Surrogate-model predictions

film of NiAl (110) [Pm$\bar{3}$m] on BaSnO$_{3}$ (110) [Pm$\bar{3}$m] | surrogate r²SCAN+rVV10 (remark: this method failed a lab check: work of separation) | work of separation W$_{sep}$ 1.95 J/m²
film of MgF$_{2}$ (101) [P4$_{2}$/mnm] on SiO$_{2}$ (10$\bar{1}$1) [P3$_{2}$21] | surrogate r²SCAN+rVV10 | work of separation W$_{sep}$ 1.8 J/m²
film of Nd (0001) [P6$_{3}$/mmc] on Cu$_{3}$Au (111) [Pm$\bar{3}$m] | surrogate r²SCAN+rVV10 | work of separation W$_{sep}$ 2.59 J/m²
film of HfB$_{2}$ (11$\bar{2}$0) [P6/mmm] on La (110) [Fm$\bar{3}$m] | surrogate r²SCAN+rVV10 | work of separation W$_{sep}$ 3.5 J/m²
P63/mmc Er(10-10) on P63/mmc VP(10-10) | surrogate r²SCAN+rVV10 | work of separation W$_{sep}$ 3.34 J/m²
film of Ta$_{2}$Ni (101) [I4/mcm] on TiSi$_{2}$ (111) [Fddd] | surrogate r²SCAN+rVV10 | work of separation W$_{sep}$ 5.4 J/m²
film of MoP$_{2}$ (010) [Cmc2$_{1}$] on MgS (100) [Fm$\bar{3}$m] | surrogate r²SCAN+rVV10 (remark: this method failed a lab check: work of separation) | work of separation W$_{sep}$ 0.4 J/m²
film of NbSb$_{2}$ (001) [C2/m] on NiSi (111) [Pnma] | surrogate r²SCAN+rVV10 | work of separation W$_{sep}$ 3.08 J/m²
P-3m1 CaMg2Sb2(0001) on R-3m CdCl2(0001) | surrogate r²SCAN+rVV10 | work of separation W$_{sep}$ 0.28 J/m²
C2/m TaAs2(20-1) on P-4m2 AlGaAs2(100) [zincblende (110)] | surrogate r²SCAN+rVV10 (remark: this method failed a lab check: work of separation) | work of separation W$_{sep}$ 1.06 J/m²
film of HgIn (01$\bar{1}$2) [R$\bar{3}$m] on Pt$_{3}$Ge (101) [I4/mcm] | surrogate r²SCAN+rVV10 | work of separation W$_{sep}$ 2.25 J/m²
film of BeO (10$\bar{1}$0) [P6$_{3}$mc] on Ga$_{4}$GeO$_{8}$ (20$\bar{1}$) [C2/m] | surrogate r²SCAN+rVV10 | work of separation W$_{sep}$ 0.68 J/m²
film of TmTl (111) [Pm$\bar{3}$m] on Cu (100) [Fm$\bar{3}$m] | surrogate r²SCAN+rVV10 | work of separation W$_{sep}$ 2.41 J/m²
film of LiPb (10$\bar{1}$1) [R$\bar{3}$m] on YF$_{3}$ (010) [Pnma] | surrogate r²SCAN+rVV10 (remark: this method failed a lab check: work of separation) | work of separation W$_{sep}$ 0.67 J/m²
film of TiW (100) [Fd$\bar{3}$m] [bcc (100)] on GaSb (100) [F$\bar{4}$3m] | surrogate r²SCAN+rVV10 (remark: this method failed a lab check: work of separation) | work of separation W$_{sep}$ 2.91 J/m²
film of Zr$_{2}$Si (001) [I4/mcm] on LiO (10$\bar{1}$2) [P6$_{3}$/mmc] | surrogate r²SCAN+rVV10 (remark: this method failed a lab check: work of separation) | work of separation W$_{sep}$ 8.34 J/m²
I4/m Ti5Se4(100) on Fm-3m KBr(100) | surrogate r²SCAN+rVV10 (remark: this method failed a lab check: work of separation) | work of separation W$_{sep}$ 0.27 J/m²
film of ScNi$_{2}$ (111) [Fd$\bar{3}$m] on CaAl$_{4}$O$_{7}$ (110) [C2/c] | surrogate r²SCAN+rVV10 (remark: this method failed a lab check: work of separation) | work of separation W$_{sep}$ 2.2 J/m²
Pm-3n Nb3Pt(100) on C2/m Ta2Te3(20-1) | surrogate r²SCAN+rVV10 | work of separation W$_{sep}$ 1.72 J/m²
P63/mmc AuSn(10-10) on R-3m RbHoSe2(10-11) | surrogate r²SCAN+rVV10 (remark: this method failed a lab check: work of separation) | work of separation W$_{sep}$ 0.65 J/m²
Fd-3m Bi2Ru2O7(110) on Pm-3m SrTl(110) | surrogate r²SCAN+rVV10 | work of separation W$_{sep}$ 2.4 J/m²
film of Mo (110) [Im$\bar{3}$m] on Fe$_{2}$B (001) [I4/mcm] | surrogate r²SCAN+rVV10 | work of separation W$_{sep}$ 5.35 J/m²
film of Ir$_{2}$Si (100) [Pnma] on Bi$_{2}$O$_{3}$ (10$\bar{1}$) [P2$_{1}$/c] | surrogate r²SCAN+rVV10 (remark: this method failed a lab check: work of separation) | work of separation W$_{sep}$ 1.06 J/m²
film of NbSi$_{2}$ (10$\bar{1}$0) [P6$_{2}$22] on Pd$_{3}$Sn (100) [Pm$\bar{3}$m] | surrogate r²SCAN+rVV10 | work of separation W$_{sep}$ 4.1 J/m²